Machine-learning estimates, not calculations

trigonal TiTe2(0001)/cubic Nb3Sn(111) interface by ML-predicted r2SCAN+rVV10 -> work of separation 1.8 J/m²
cubic YB12(111)/α-Ga(100) interface by ML-predicted r2SCAN+rVV10 -> work of separation 2.3 J/m²
P-3m1 MgCl2(0001) on P-62m CaAgAs(0001) by ML-predicted r2SCAN+rVV10 -> work of separation 0.3 J/m²
cubic TaN(100)/orthorhombic CaBr2(110) interface by ML-predicted r2SCAN+rVV10 (remark: this method failed a lab check: work of separation) -> work of separation 0.4 J/m²
chalcopyrite ZnSnSb2(100)/cubic InSb(100) interface by ML-predicted r2SCAN+rVV10 -> work of separation 1.1 J/m²
cubic RuAl(110)/trigonal CaZn2P2(10-11) interface by ML-predicted r2SCAN+rVV10 (remark: this method failed a lab check: work of separation) -> work of separation 1.9 J/m²
tetragonal Mo5Ge3(101)/hexagonal Ru(0001) interface by ML-predicted r2SCAN+rVV10 -> work of separation 4.6 J/m²
monoclinic LaNbO4(22-1)/rhombohedral YOF(01-12) interface by ML-predicted r2SCAN+rVV10 -> work of separation 1.7 J/m²
cubic KTaO3(110)/orthorhombic CaH2(011) interface by ML-predicted r2SCAN+rVV10 -> work of separation 1 J/m²
cubic SrPd2(111)/tetragonal Ba2PbO4(110) interface by ML-predicted r2SCAN+rVV10 (remark: this method failed a lab check: work of separation) -> work of separation 1.7 J/m²
cubic Ge(111)/orthorhombic InI(010) interface by ML-predicted r2SCAN+rVV10 -> work of separation 0.8 J/m²
orthorhombic PtSi(011)/orthorhombic IrGe(001) interface by ML-predicted r2SCAN+rVV10 -> work of separation 3.4 J/m²
fcc Al(111)/hexagonal Li3P(0001) interface by ML-predicted r2SCAN+rVV10 (remark: this method failed a lab check: work of separation) -> work of separation 0.8 J/m²
rock-salt NdSb(100)/fergusonite GdNbO4(110) interface by ML-predicted r2SCAN+rVV10 (remark: this method failed a lab check: work of separation) -> work of separation 1 J/m²
CuPd(110)/MoB2(10−14) stack by ML-predicted r2SCAN+rVV10 (remark: this method has passed no lab check, and failed one on pairs that react) -> work of separation 3.4 J/m²
orthorhombic HfSi2(010)/cubic LaRu2(110) interface by ML-predicted r2SCAN+rVV10 -> work of separation 4.8 J/m²
P63/mmc La(0001) on I4/mcm CuAl2(110) by ML-predicted r2SCAN+rVV10 -> work of separation 2.6 J/m²
cubic Mo3Ge(111)/wurtz-stannite Cu2ZnSiS4(010) interface by ML-predicted r2SCAN+rVV10 (remark: this method failed a lab check: work of separation) -> work of separation 2.1 J/m²
AuCu3-type TmIn3(110)/rock-salt LaBi(100) interface by ML-predicted r2SCAN+rVV10 -> work of separation 1.2 J/m²
P63/mmc AuSn(10-11) on P-6m2 MoP(10-10) by ML-predicted r2SCAN+rVV10 -> work of separation 1.8 J/m²
Pnma SrNbO3(100) on P6/mmm ScB2(0001) by ML-predicted r2SCAN+rVV10 -> work of separation 3.6 J/m²
L12 VRh3(100)/CsCl-type PrCd(100) interface by ML-predicted r2SCAN+rVV10 -> work of separation 4.1 J/m²
fcc Cu(100)/cubic Ca(110) interface by ML-predicted r2SCAN+rVV10 -> work of separation 1.9 J/m²
P63/mmc Zn(10-10) on Cmcm ZrGe2(010) by ML-predicted r2SCAN+rVV10 -> work of separation 1.9 J/m²